Approximate values from a learned model for materials that may not exist (not first-principles results)

Zn7ScLa16 [P6_3/mmc], (10-10) surface by ML-r2SCAN => WF 2.93 eV
BeB2Se4 [I-4], (102) surface by ML-r2SCAN => surface energy 0.49 J m⁻²
non-crystalline Nb0.19Si0.12S0.69 by ML-r2SCAN+rVV10 (remark: a learned potential made the glass) => Young's modulus of elasticity 21.2 GPa
C6H16N2Ca6 [P2_1] by ML-r2SCAN+rVV10 => effective mass of electrons 1.51 m_0
KLaBr4 [C2/m] by ML-r2SCAN+rVV10 => valence-band hole effective mass 2.67 m_0
VCrP [Pnma], (001) surface by ML-r2SCAN => WF 4.22 eV
RbIn2Cu2S3 [Pbcm] by ML-HSE06 with spin-orbit coupling where it matters, averaged at 300 K, over all directions => avg. mh* at the HSE06 level 1.07 m_0
BaSn3O4 [P-62c] by ML-r2SCAN => εs 12.6
monoclinic MoO2(10-1)/cubic Fe3Si(110) by ML-r2SCAN+rVV10 (remark: this method failed a lab check) => separation work 2.30 J m⁻²
amorphous Si88W12 oxide by ML-r2SCAN+rVV10 (remark: a learned potential made the glass) => mass per unit volume 2.79 g/cm3
MgSrSbF [P4/nmm] by ML-HSE06 => predicted bandgap 1.70 eV
amorphous Te28Mg26Al24As22 oxide by ML-r2SCAN with HSE06's shift (remark: a learned potential made the glass; this method failed a lab check) => predicted E_Tauc 4.18 eV
Sc3Ti2NbN6 [C2/m] by ML-r2SCAN => direction-averaged coefficient of linear thermal expansion (CLTE) at 300 K 7.5 ×10⁻⁶ K⁻¹
ZrTlRbSe3 [Cmcm] by ML-r2SCAN => predicted bandgap 0.93 eV
hexagonal MoTe2(0001) on top of tetragonal CuGaS2(110) by ML-r2SCAN+rVV10 with HSE06 band edges => valence band offset of MoTe2 with respect to CuGaS2 0.70 eV
Cmcm InPO4(010) on P63/mmc WSe2(0001) by ML-r2SCAN+rVV10 with HSE06 band edges => valence band offset of InPO4 with respect to WSe2 -4.15 eV
WNiSiO6 [Pna2_1] by ML-r2SCAN+U => effective mass of electrons 3.5 m_0
Sc3Ag on amorphous HfO2 by ML-r2SCAN (remark: a learned potential made the glass; this method failed a lab check) => WF_eff 3.35 eV
Sn2GaPtNa2 [P2_1/m], (10-1) surface by ML-r2SCAN => S adsorption energy (r2SCAN) -1.34 eV
BiTaOF6 [Aem2] by ML-r2SCANh (remark: without LO-TO splitting) => highest Γ-point phonon frequency 875 1/cm
a-HfSiO4–Ag3Cr interface by ML-r2SCAN (remark: a learned potential made the glass; this method failed a lab check) => WF_eff 4.18 eV
LuIn16Sc15O48 [R3] by ML-r2SCANh => ΔHf -2.84 eV atom⁻¹
TmCrGe [I4/m] by ML-r2SCAN+rVV10 => ΔHf -0.61 eV atom⁻¹
KNa2O3H3 [P2_1/m], (001) surface, from the bulk band edges by ML-HSE06 => ionization energy 5.25 eV